Surrogate-model predictions

Formula & Space group & Case & Method & Remark & Result \\
\hline
wurtzite gallium(III) nitride & P6$_3$mc & complex formed by interstitial vanadium and interstitial H & ML-HSE06 hybrid DFT & - & binding energy (positive if they attract) (H_i(+1) + vanadium_i(+1) → H_i–vanadium_i(+2)) 0.66 eV \\
bixbyite scandium(III) oxide & Ia$\bar{3}$ & diffusion of interstitial Mo, q = +3 & ML-estimated r2SCAN meta-GGA & - & migration barrier 2.22 eV \\
rutile titania & - & complex formed by interstitial Li and Ti on the O site & ML-estimated HSE06 hybrid DFT & - & binding energy (positive if they attract) (between neutral defects) 0.18 eV \\
beta-trisilicon tetranitride & - & complex formed by Se replacing N and Hf replacing Si & ML-HSE06 hybrid DFT & shallow levels aren't counted & transition level above valence band (-2/-3) 5.53 eV \\
cubic calcium difluoride (CaF$_2$) & Fm$\bar{3}$m & complex formed by interstitial H and Ga replacing Ca & ML-predicted HSE06 hybrid DFT & - & binding energy (positive if they attract) (between neutral defects) 4.1 eV \\
monoclinic zirconium oxide & - & complex formed by a Zr vacancy and Al replacing Zr & ML-HSE06 hybrid DFT & - & binding energy (positive if they attract) (between neutral defects) 1.09 eV \\
corundum (aluminium oxide) & - & complex formed by interstitial N and K replacing Al & ML-HSE06 hybrid DFT & shallow levels aren't counted & transition level above valence band (-1/-2) 4.12 eV \\
monoclinic indium gallium zinc oxide (InGaZnO$_4$) & P2/m & complex formed by Ta replacing Zn and Sc replacing Zn, alloy in an ordered configuration & ML-estimated HSE06 hybrid DFT & - & binding energy (positive if they attract) (between neutral defects) -0.12 eV \\
rock-salt magnesia & Fm$\bar{3}$m & diffusion of interstitial Ba, q = +2 & surrogate HSE06 hybrid DFT & - & migration barrier 1.81 eV \\
zinc-blende gallium(III) arsenide & F$\bar{4}$3m & complex formed by interstitial Cr and interstitial C & ML-predicted HSE06 hybrid DFT & - & binding energy (positive if they attract) (C_i(+1) + Cr_i(+1) → C_i–Cr_i(+2)) 0.84 eV \\
rhombohedral lithium metatantalate & R3c & diffusion of interstitial In, q = +3 & ML-r2SCAN meta-GGA & - & migration barrier 2.47 eV \\
monoclinic hafnium dioxide & - & complex formed by Ti replacing Hf and As replacing Hf & estimated HSE06 hybrid DFT & shallow levels aren't counted & transition level above valence band (-1/-2) 3.93 eV \\